{"compound": "Ta0.45Al0.39Ga0.16O1.95 glass", "method": "ML-r²SCAN", "remark": "a learned potential made the glass", "formation energy [eV/atom]": -2.91}